According to an ML model of a learned potential, amorphous Ge40Si9Te34Se17 has a density of 4.8 g/cm³.